Estimated by a model fitted to DFT

According to ML-predicted r2SCAN meta-GGA, Sb interstitial migration in ZrO2 (P21/c) (monoclinic, charge state +3) has a migration barrier of 2.22 eV. At the ML-estimated HSE06 hybrid DFT level, Lu on Hf's site next to Lu on Hf's site in HfO2 (Pca21) (remark: shallow levels aren't counted) shows an ε(0/2−) − Ev of 1.01 eV. At the ML-estimated HSE06 hybrid DFT level, the Cl–O complex (Cl(C)–O(C)) in 4H-SiC (P63mc) shows an Eb (neutral pair from neutral constituents, positive if bound) of 1.25 eV. At the surrogate HSE06 hybrid DFT level, the Cl–Sr complex (Cl(O)–Sr(Al)) in α-Al2O3 shows an Eb (EF at the VBM, positive if bound) of 0.3 eV.